Estimates from a network trained on simulations for real and hypothetical materials (not calculations).

When Ga39Sb37Se24 glass is calculated with ML-r2SCAN+rVV10 (remark: a learned potential made the glass), the Young's modulus (Y) is 46.6 GPa.

We ran ML-r2SCAN+rVV10 on Ga0.91B0.09O0.6N0.6 glass (remark: a learned potential made the glass) and found that its Young's modulus (Y) is 132 GPa.

When amorphous Fe41Nb28Cr17Sc14 is calculated with ML-r2SCAN meta-GGA (remark: a learned potential made the glass; the modulus is about 15% above a fully relaxed glass's), the Young's modulus (Y) is 99 GPa.

We ran ML-r2SCAN+rVV10 on Te36Ba32Sb32 glass (remark: a learned potential made the glass) and found that its Young's modulus (Y) is 26.7 GPa.

When Sb53Te32Y8Se7 glass is calculated with ML-r2SCAN+rVV10 (remark: a learned potential made the glass), the Young's modulus (Y) is 26.9 GPa.

When amorphous In39Zn37Si24 oxide is calculated with ML-r2SCAN+rVV10 (remark: a learned potential made the glass), the Young's modulus (Y) is 92 GPa.

We ran ML-r2SCAN+rVV10 on Ta2O5/Li2O-doped ZrO2 glass (3.7 mol% Ta2O5 and 2.7 mol% Li2O) (remark: a learned potential made the glass) and found that its Young's modulus (Y) is 135 GPa.

When Al2O3-doped Ta2O5 glass (18 mol% Al2O3) is calculated with ML-r2SCAN+rVV10 (remark: a learned potential made the glass), the Young's modulus (Y) is 93 GPa.

When amorphous Ge26Se41Te33 is calculated with ML-r2SCAN+rVV10 (remark: a learned potential made the glass), the Young's modulus (Y) is 16.8 GPa.

We ran ML-r2SCAN+rVV10 on BaO-SiO2-ZrO2 glass (43 mol% SiO2 and 4 mol% ZrO2, balance BaO) (remark: a learned potential made the glass) and found that its Young's modulus (Y) is 51.9 GPa.

When Ga2O3-doped HfO2 glass (5.8 mol% Ga2O3) is calculated with ML-r2SCAN+rVV10 (remark: a learned potential made the glass), the Young's modulus (Y) is 148 GPa.

When amorphous Ag69Hf16Zn15 oxide is calculated with ML-r2SCAN+rVV10 (remark: a learned potential made the glass), the Young's modulus (Y) is 71 GPa.

When Hf0.83Si0.17O0.6N0.93 glass is calculated with ML-r2SCAN+rVV10 (remark: a learned potential made the glass), the Young's modulus (Y) is 166 GPa.

When Te77Se16P7 glass is calculated with ML-r2SCAN+rVV10 (remark: a learned potential made the glass), the Young's modulus (Y) is 18.4 GPa.

We ran ML-r2SCAN meta-GGA on W57N43 glass (remark: a learned potential made the glass; the modulus is about 15% above a fully relaxed glass's) and found that its Young's modulus (Y) is 229 GPa.

When MgO-In2O3-ZnO-SnO2 glass (20.3 mol% ZnO, 18.1 mol% SnO2 and 13 mol% In2O3, balance MgO) is calculated with ML-r2SCAN+rVV10 (remark: a learned potential made the glass), the Young's modulus (Y) is 119 GPa.

When TiO2-doped Ga2O3 glass (11.3 mol% TiO2) is calculated with ML-r2SCAN+rVV10 (remark: a learned potential made the glass), the Young's modulus (Y) is 117 GPa.

We ran ML-r2SCAN+rVV10 on Se74Sb19Te7 glass (remark: a learned potential made the glass) and found that its Young's modulus (Y) is 16.6 GPa.

We ran ML-r2SCAN+rVV10 on amorphous As17Ge13Si12Se58 (remark: a learned potential made the glass) and found that its Young's modulus (Y) is 15.8 GPa.

We ran ML-r2SCAN+rVV10 on Ge0.56Si0.44O1.85N0.1 glass (remark: a learned potential made the glass) and found that its Young's modulus (Y) is 58 GPa.

When S37Te32Sb31 glass is calculated with ML-r2SCAN+rVV10 (remark: a learned potential made the glass), the Young's modulus (Y) is 20.7 GPa.

We ran ML-r2SCAN+rVV10 on Si0.57Mg0.43O0.75N0.54 glass (remark: a learned potential made the glass) and found that its Young's modulus (Y) is 145 GPa.

We ran ML-r2SCAN+rVV10 on BaO-doped SiO2 glass (4 mol% BaO) (remark: a learned potential made the glass) and found that its Young's modulus (Y) is 65 GPa.

We ran ML-r2SCAN+rVV10 on Si0.57Al0.34Hf0.09O0.73N0.73 glass (remark: a learned potential made the glass) and found that its Young's modulus (Y) is 173 GPa.